a-Al–Se (13 at.% Al and 87 at.% Se)
functional: ML-r²SCAN+rVV10
remark: a learned potential made the glass
formation energy relative to the pure elements: -0.2 eV per atom

Ba5La3ErRh3N5 (space group Amm2)
functional: ML-r2SCAN meta-GGA
ΔH_f: -0.9 eV per atom

amorphous Hf43Nb35Ta22 oxide
functional: ML-r2SCAN meta-GGA
remark: a learned potential made the glass
low-frequency dielectric constant: 19

a-AlSi (atomic ratio Al:Si = 30:70, 2.788 g/cc)
functional: ML-r2SCAN meta-GGA
remark: a learned potential made the glass
low-frequency dielectric constant: 19

MgSiAs2(101) [I-42d] covered by Y2C(0001) [R-3m]
functional: ML-r²SCAN+rVV10 with HSE06 band edges
remark: this method failed a lab check
electron Schottky barrier: 0.5 eV

Ba3Sc2ThGe6 (space group C2/m, monoclinic)
functional: ML-r²SCAN+rVV10
ΔH_f: -0.7 eV per atom

amorphous Sc0.6Ta0.4O1.9/Ge interface
functional: ML-r²SCAN with hybrid band edges
remark: a learned potential made the glass; this method failed a lab check
conduction band lineup (Sc0.6Ta0.4O1.9 measured from Ge): 2.3 eV

SrZnSe2(210) slab (space group Pnma, orthorhombic)
functional: ML-r²SCAN+rVV10
valence band maximum below the vacuum level: 5.2 eV

amorphous Si74Al26 oxynitride with 12% N
functional: ML-r2SCAN meta-GGA
remark: a learned potential made the glass
energy of formation (E_form): -2.7 eV per atom

SrGeO3/SrZr0.75Hf0.25O3 heterojunction on a (001) SrTiO3 substrate
functional: an ML model of a dielectric-dependent hybrid+SOC
remark: this method failed a lab check
valence band lineup (SrGeO3 measured from SrZr0.75Hf0.25O3): 0.5 eV

ScNbO4 (space group P2/c, monoclinic)
functional: ML-r2SCAN meta-GGA
conduction-band effective mass: 2.3 m₀

crystalline Hf3Al deposited on amorphous HfO2
functional: ML-r2SCAN meta-GGA
remark: a learned potential made the glass
unrelaxed W_ad: 3.9 J/m²

AuIn2 on 6H-SiC(0001)
functional: ML-r²SCAN with HSE06 band edges
remark: this method failed a lab check
electron Schottky barrier: 1.1 eV

Ta2Nb5V(100) slab (space group I4/mmm, tetragonal)
functional: ML-r2SCAN meta-GGA
specific surface energy: 2.4 J/m²

amorphous tantalum titanium zirconium lanthanum oxide (Ti/(Ta+Ti+Zr+La) = 0.09, Zr/(Ta+Ti+Zr+La) = 0.05, La/(Ta+Ti+Zr+La) = 0.03)
functional: ML-r²SCAN+rVV10
remark: a learned potential made the glass
volumetric mass density: 7.2 g/cm^3

Cd3Ge2Pb9S15 (space group R-3m), (11-20) surface
functional: ML-r²SCAN+rVV10
valence band maximum below the vacuum level: 4.7 eV